Estimated by a model fitted to DFT

formula; method; remark; work of separation [J/m²]
cubic Ag(100)/orthorhombic Nb3B4(001) stack; estimated r2SCAN+rVV10; -; 2.71
cubic Li2S(111)/rhombohedral CuInO2(01-12) stack; estimated r2SCAN+rVV10; -; 0.9
cubic LaS(100)/monoclinic Bi2O3(010) stack; estimated r2SCAN+rVV10; this method failed a lab check: work of separation; 0.84
CuZn(110) on B-ended MgB2(0001) (aluminium diboride structure); estimated r2SCAN+rVV10; this method has passed no lab check, and failed one on pairs that react; 3.51
cubic Cu(110)/cubic HfRu(110) stack; estimated r2SCAN+rVV10; -; 3.86
Ca(111) bonded to B-terminated MgB2(0001) (aluminium diboride structure); estimated r2SCAN+rVV10; this method has passed no lab check, and failed one on pairs that react; 3.53
hexagonal Mg(0001)/orthorhombic Y4C5(010) stack; estimated r2SCAN+rVV10; -; 1.7
Sb(0001) on GaN(10−10) (wurtzite structure); estimated r2SCAN+rVV10; this method failed its lab check; 0.58
orthorhombic PdSi(011)/cubic PdCu3(100) stack; estimated r2SCAN+rVV10; -; 3.03
Al(001) bonded to Sn-terminated Zr2SnC(0001) (211 MAX structure); estimated r2SCAN+rVV10; this method has passed no lab check, and failed one on pairs that react; 2
rhombohedral B6O(01-12)/orthorhombic ZnGeN2(010) stack; estimated r2SCAN+rVV10; -; 3.56
Pm-3m FeNi3(110) on Fddd RuAl2(111); estimated r2SCAN+rVV10; this method failed a lab check: work of separation; 3.35
orthorhombic PdSi(101)/tetragonal InGaP2(100) [zincblende (110)] stack; estimated r2SCAN+rVV10; this method failed a lab check: work of separation; 1.32
Pm-3m NdZn(110) on P4/mbm RbAlF4(100); estimated r2SCAN+rVV10; this method failed a lab check: work of separation; 0.66
tetragonal Nb5Te4(110)/tetragonal In(101) stack; estimated r2SCAN+rVV10; -; 0.72
orthorhombic FeB(110)/cubic Li(110) stack; estimated r2SCAN+rVV10; -; 1.96
rhombohedral CdCl2(0001)/cubic CaF2(111) stack; estimated r2SCAN+rVV10; -; 0.28
Pm-3m TmIn3(110) on Fd-3m YNi2(110); estimated r2SCAN+rVV10; -; 2.93
cubic ThTe(110)/orthorhombic Y3TaO7(100) stack; estimated r2SCAN+rVV10; this method failed a lab check: work of separation; 1.52
tetragonal NbIr(101)/rhombohedral NaScO2(10-11) stack; estimated r2SCAN+rVV10; this method failed a lab check: work of separation; 1.42
hexagonal MoC(11-20)/rhombohedral Ni3S2(10-11) stack; estimated r2SCAN+rVV10; -; 2.74
tetragonal Hf2Si(101)/cubic YSe(100) stack; estimated r2SCAN+rVV10; -; 1.88
cubic NiAl(110)/orthorhombic Ir2Si(010) stack; estimated r2SCAN+rVV10; -; 3.85
cubic Ag(111)/cubic ThRh3(110) stack; estimated r2SCAN+rVV10; -; 2.71
trigonal La2O2Se(01-11)/tetragonal BaCu2O2(001) stack; estimated r2SCAN+rVV10; -; 1.15
cubic Ca(110)/orthorhombic LaInO3(100) stack; estimated r2SCAN+rVV10; this method failed a lab check: work of separation; 2.23
cubic Po(100)/tetragonal PdHg(110) stack; estimated r2SCAN+rVV10; -; 1.1
trigonal PdTe2(0001)/rhombohedral CaSnO3(0001) stack; estimated r2SCAN+rVV10; this method failed a lab check: work of separation; 0.42
Pb(001) bonded to Al-terminated Ta2AlC(0001) (211 MAX structure); estimated r2SCAN+rVV10; this method has passed no lab check, and failed one on pairs that react; 1.51
rhombohedral RbLuSe2(0001)/tetragonal Cu2S(102) stack; estimated r2SCAN+rVV10; -; 0.5
orthorhombic YFeO3(001)/cubic La2Hf2O7(110) stack; estimated r2SCAN+rVV10; -; 1.26
tetragonal GeO2(110)/tetragonal InGaSb2(112) [zincblende (110)] stack; estimated r2SCAN+rVV10; -; 0.94